Approximate values from a learned model for real and hypothetical materials (not calculations).

When Pb₂CaSi₂O₇ (space group P-42₁m, no. 113) is calculated with ML-DFT-r2SCAN, the phonon free energy at 200 K is 56.7 meV atom⁻¹.
We ran ML-DFT-r2SCAN on Y3Al2 (space group P42/mnm) and found that its elastic stiffness constant C13 is 36 GPa.
We ran ML-DFT-r2SCAN on Sr₂RhGe₈ (space group P4/mmm, no. 123) and found that its universal anisotropy factor A_U is 0.150.
We ran ML-r2SCAN+rVV10 on K₂YbCdP₂ (space group P-4m2, no. 115) and found that its cohesive energy with SOC is 2.90 eV atom⁻¹.
When YAu₄As₂ (space group P4₂/mnm, no. 136) is calculated with ML-DFT-r2SCAN, the resistivity × MFP along the best axis is 18.9 ×10⁻¹⁶ Ω m².
We ran ML-DFT-r2SCAN on Ca₃Zr₂Al₂Ir₇ (space group P-1, no. 2) and found that its elastic stiffness constant C11 is 242 GPa.
We ran ML-r2SCAN+rVV10 shifted to the HSE06 gap on K₂SiTeSeS (space group Cm, no. 8) and found that its lowest photon energy with direct absorption coefficient α_dir ≥ 10 μm⁻¹ is 3.92 eV.
We ran ML-DFT-r2SCAN on Zn₂Pd₆Ag (space group P4₂/mnm, no. 136) and found that its ε_2^inter(0.75 eV) is 54.